Provenance: each value below was estimated by a machine-learned model emulating the named method, and none was calculated or measured. Some random noise has been added.

For the Rh(111)/monazite-type LaPO4(010) interface with 1.2e15 atoms/cm² of B (remark: this method failed a lab check: a work of adhesion's change between two substrates), the ML-estimated r2SCAN+rVV10 relaxed work of separation (cost per unit area of detaching the film, with the impurity on the more favourable face) is 0.9 J/m2.
Result for Ir(111) on B-type pentoxide-type Nb2O5(110) with F impurities at 1.4e15 cm⁻² where the two meet (remark: not checked against measurements), ML-estimated r2SCAN level, relaxed work of adhesion: 0.8 J/m2.
Question: For the In(101)/cubic perovskite-type SrMoO3(110) interface with F at a coverage of 2/3 ML (remark: this method has passed no lab check, and failed one on pairs that react), what is the relaxed work of separation in ML-estimated r2SCAN+rVV10? Answer: 0.6 J/m2.
The predicted relaxed work of separation (impurity left on the energetically preferred surface) for an overlayer of Ir(001) on rutile-type RuO2(110) with 0.73 ML of Ti at the buried interface (remark: not checked against measurements), using ML-estimated r2SCAN, is about 4.09 J/m².
In ML-estimated r2SCAN, the work of adhesion (energy per area to part the interface into relaxed surfaces, leaving the impurity where the energy is lower) associated with the NiAl(110)/γ-LiAlO2-type LiAlO2(100) boundary decorated with 8.6 atoms/nm² of Ti (remark: not checked against measurements) is 1.0 J/m2.
In the case of Sb(0001) on Si-ended W5Si3-type W5Si3(110) with 8.2e14 atoms/cm² of Mn trapped beneath the film (remark: this method has passed no lab check, and failed one on pairs that react), the relaxed separation energy per unit area from ML-estimated r2SCAN+rVV10 is about 2.6 J/m2.
For reference, the ML-estimated r2SCAN+rVV10 relaxed work of separation (impurity left on the energetically preferred surface) for the Ba(110)-on-Ta2Si(112) (CuAl2 structure) interface carrying 3.4e14 atoms/cm² of O (remark: this method has passed no lab check, and failed one on pairs that react) is about 2.1 J/m².
Based on ML-estimated r2SCAN+rVV10, the work of separation (relaxed separated slabs minus the joined interface, per unit area, with the impurity on its preferred side) for the CuZn(110)/C40-type TaSi2(11-21) boundary decorated with Mg at a coverage of 0.40 ML (remark: this method has passed no lab check, and failed one on pairs that react) is estimated at 2.27 J/m².
Density functional theory with ML-estimated r2SCAN+rVV10 puts the work of separation (relaxed, with the impurity staying on whichever surface gives the lower energy) for Rh(111) in contact with Ni2B(101) (CuAl2 structure) across an interface containing 1.3e15 atoms/cm² of Cl (remark: this method has passed no lab check, and failed one on pairs that react) at about 2.11 J/m².
